Estimates for ideal, clean interfaces

1. Pm-3m TiTc(100) on Pm-3m CuAu3(100): estimated r2SCAN+rVV10 work of separation 3.65 J/m²
2. tetragonal AgGaSe2 (110)/rhombohedral CdCl2 (0001): estimated r2SCAN+rVV10 work of separation 0.17 J/m²
3. cubic InP (100)/tetragonal CaHCl (001): estimated r2SCAN+rVV10 work of separation 0.21 J/m²
4. fcc Rh (100)/fcc Pt (110): estimated r2SCAN+rVV10 work of separation 4.82 J/m²
5. Pnma FeB(001) on P6/mmm SrPd5(10-10): estimated r2SCAN+rVV10 work of separation 3.78 J/m²
6. tetragonal TaP (001)/tetragonal Y2BiO2 (103): estimated r2SCAN+rVV10 work of separation 2.98 J/m²
7. orthorhombic Sb2Se3 (100)/rock-salt KH (100): estimated r2SCAN+rVV10 work of separation 0.25 J/m²
8. α-Ga (111)/hexagonal Nb2GaC (0001): estimated r2SCAN+rVV10 work of separation 3.78 J/m²
9. tetragonal HfO2 (001)/orthorhombic CaSO4 (010): estimated r2SCAN+rVV10 work of separation 0.63 J/m²
10. bcc Cr (110)/hcp Lu (10-10): estimated r2SCAN+rVV10 work of separation 3.34 J/m²
11. orthorhombic SrSn (010)/orthorhombic NiSi (011): estimated r2SCAN+rVV10 work of separation 1.74 J/m²
12. Rh (001)/SnO2-ended BaSnO3 (001) interface: estimated r2SCAN+rVV10 (remark: this method failed a lab check: a work of adhesion's change between two substrates) work of separation 2.28 J/m²
13. P4/mmm CoPt(100) on C2/m NbSb2(20-1): estimated r2SCAN+rVV10 work of separation 3.25 J/m²
14. L12 ThRh3 (111)/β-TeO3 (0001): estimated r2SCAN+rVV10 (remark: this method failed a lab check: work of separation) work of separation 4.09 J/m²
15. Al3Sc (111)/anatase-structured TiO2 (001) interface: estimated r2SCAN+rVV10 (remark: this method failed a lab check: a work of adhesion's change between two substrates) work of separation 1.57 J/m²
16. cubic SrTl (100)/chalcopyrite-type CuPN2 (101): estimated r2SCAN+rVV10 (remark: this method failed a lab check: work of separation) work of separation 2.69 J/m²
17. I41/amd Sn(100) on Immm RbO(001): estimated r2SCAN+rVV10 (remark: this method failed a lab check: work of separation) work of separation 0.31 J/m²
18. tetragonal ZrSiS (001)/cubic Ar (110): estimated r2SCAN+rVV10 (remark: this method failed a lab check: work of separation) work of separation 0.16 J/m²
19. 1T-PtTe2 (0001)/413 MAX phase AlTi4N3 (0001): estimated r2SCAN+rVV10 work of separation 2.47 J/m²
20. rhombohedral BiAlO3 (11-20)/orthorhombic Rb2Se3 (010): estimated r2SCAN+rVV10 work of separation 0.58 J/m²
21. C15 LuIr2 (111)/cubic C (110): estimated r2SCAN+rVV10 (remark: this method failed a lab check: work of separation) work of separation 4.16 J/m²
22. tetragonal TiAlN2 (001) [rock salt (100)]/orthorhombic CaBr2 (100): estimated r2SCAN+rVV10 (remark: this method failed a lab check: work of separation) work of separation 0.46 J/m²
23. fergusonite NdNbO4 (010)/cubic ZnS (110): estimated r2SCAN+rVV10 work of separation 0.57 J/m²
24. Pnma TiSi(210) on Pbca HfO2(010): estimated r2SCAN+rVV10 (remark: this method failed a lab check: work of separation) work of separation 1.85 J/m²